ML estimates for possibly hypothetical materials:

[ML-r2SCAN with hybrid band edges] amorphous La0.6Al0.4O0.91N0.39 on InGaAs2 (remark: a learned potential made the glass; this method failed a lab check): conduction-band offset ΔE_c (barrier for electrons) = 2.22 eV
[ML-HSE06] zinc tin diphosphide in I-42d, tetragonal, V_Zn (remark: further charges may be stable): (+/0) level relative to the valence band maximum = 0.55 eV
[ML-r2SCAN+rVV10] YMgInSe3 in Cmcm, at 300 K: lattice thermal conductivity without isotope scattering = 0.72 W m⁻¹ K⁻¹
[ML-DD-RSH-CAM] Hg4 Se6 Si1 in Cc, monoclinic, Se_Si (remark: further charges may be stable): (0/-) level relative to the valence band maximum = 1.06 eV
[ML-r2SCAN] YCu2ScO4 in R-3m: predicted E_gap = 2.66 eV
[ML-r2SCAN] amorphous Ta44Al44Si12 oxide (remark: a learned potential made the glass): predicted electronic gap counting tail states = 3.78 eV
[ML-r2SCAN] Na6IrSb2 in R-3m: enthalpy of formation = -0.28 eV/atom
[ML-HSE06 + SOC] GaN/In0.3125Al0.4375Ga0.25N on ZnO(10−10) (remark: this method failed a lab check): barrier height for holes going from the first layer to the second layer = 0.01 eV
[ML-HSE06] Cd1 In8 Pb1 Se20 Zn5 in I-4, tetragonal: predicted E_gap = 1.06 eV
[ML-r2SCAN+U] Ba4 Ge4 Mn3 O20 Ti2 in P-1, triclinic, T/K = 300: lattice thermal conductivity without isotope scattering = 2.89 W m⁻¹ K⁻¹
[ML-r2SCAN] O4 S1 Sn1 Y2 in Cmmm, orthorhombic: effective mass of electrons = 0.41 mₑ
[ML-r2SCAN+rVV10] As2 Dy1 Rb3 Se8 in C2/c, monoclinic: shear modulus μ = 8.7 GPa
[ML-r2SCAN+rVV10] F2 Ge1 La2 in P-3m1, trigonal: predicted E_gap = 0.51 eV
[ML-r2SCAN] B2 O6 Pb1 Zn2 in Pccn, orthorhombic, (0 0 1) surface plane: IP = 5.56 eV
[ML-r2SCAN+rVV10 with HSE06 band edges] Cu2CdSnTe4 in I-42m, Tm on Cd's site, in the growth that favours it most (remark: further charges may be stable): defect formation energy E^f for a mid-gap Fermi level = 1.43 eV
[ML-HSE06] lithium gallium disulfide in I-42d, tetragonal, (1 0 1) surface plane, from the bulk band edges: IP = 6.74 eV
[ML-r2SCAN+rVV10] amorphous Si65B19Fe16 oxide (remark: a learned potential made the glass): E = 54 GPa
[ML-r2SCAN+rVV10] amorphous Al53Si29P18 oxide (remark: a learned potential made the glass): E = 86 GPa
[ML-r2SCAN] BaSr3Cu2Ni6P8 in R3m: shear modulus μ = 46.6 GPa
[ML-r2SCAN with HSE06 band edges] interface between CuAl2 and diamond(111) (remark: this method failed a lab check): Schottky barrier to the conduction band = 4.44 eV
[ML-r2SCAN+rVV10] 1L MoTe2 in contact with ZrSiTe: rigid work of separation = 0.29 J m-2
[ML-r2SCAN] Al2 Nb1 W4 in Cmce, orthorhombic, (1 1 0) surface plane: work function Φ = 4.42 eV
[ML-r2SCAN+rVV10 with HSE06 band edges] tetragonal CuInSe2(110) on a monoclinic Ba2TiO4(10-1) substrate: barrier height for holes going from the film to the substrate = 2.60 eV
[ML-HSE06] Li4 O5 W1 in P-1, triclinic, H_i (remark: further charges may be stable): (+/0) level relative to the valence band maximum = 4.00 eV